Estimated by a model fitted to DFT

a PbTi$_{3}$O$_{7}$(100)/cubic CdSe(110) junction was studied in ML-r²SCAN+rVV10, where its separation work equals 0.41 J/m^2.
an Au(111)/PtTe$_{2}$(0001) junction was studied in ML-r²SCAN+rVV10, where its separation work equals 1.13 J/m^2.
a RbBr(110)/BaF$_{2}$(110) junction was studied in ML-r²SCAN+rVV10, where its separation work equals 0.31 J/m^2.
Within ML-r²SCAN+rVV10, Pm-3m SmRh(110) on I4/mcm Hf2Si(211) is found to have a separation work of 3.12 J/m^2.
a HoS(100)/Na(100) junction was studied in ML-r²SCAN+rVV10, where its separation work equals 0.54 J/m^2.
Within ML-r²SCAN+rVV10, a MgPd(110)/MgSb$_{2}$O$_{6}$(001) junction (remark: this method failed a lab check: work of separation) is found to have a separation work of 3.26 J/m^2.
Pmc21 AlInN2(100) [wurtzite (11-20)] on R-3 MnTiO3(01-12) was studied in ML-r²SCAN+rVV10, where its separation work equals 3.13 J/m^2.
a Sr$_{3}$BiN(100)/CaWO$_{4}$(001) junction was studied in ML-r²SCAN+rVV10, where its separation work equals 1.4 J/m^2.
P63/mmc BaAgSb(10-10) on P-1 Mg2V2O7(010) was studied in ML-r²SCAN+rVV10, where its separation work equals 0.88 J/m^2.
Within ML-r²SCAN+rVV10, a hexagonal GaN(10$\bar{1}$0)/YTaO$_{4}$(010) junction is found to have a separation work of 1.53 J/m^2.
Within ML-r²SCAN+rVV10, a Dy(10$\bar{1}$0)/Ti$_{3}$Al(10$\bar{1}$0) junction is found to have a separation work of 2.86 J/m^2.
the Be(0001)/LiF(110) interface was studied in ML-r²SCAN+rVV10 (remark: this method failed a lab check: a work of adhesion's change between two substrates), where its ideal work of separation (W$_{sep}$) equals 0.55 J/m^2.
R32 Ni3Se2(10-11) on P4/mbm Mo3B2(110) was studied in ML-r²SCAN+rVV10, where its separation work equals 2.87 J/m^2.
a RuAl(111)/HoTe(100) junction was studied in ML-r²SCAN+rVV10, where its separation work equals 2.69 J/m^2.
Within ML-r²SCAN+rVV10, a V$_{3}$Si(111)/TmIn$_{3}$(111) junction is found to have a separation work of 3.1 J/m^2.
Within ML-r²SCAN+rVV10, a NbIr(100)/Zr$_{3}$Ge(100) junction is found to have a separation work of 5.12 J/m^2.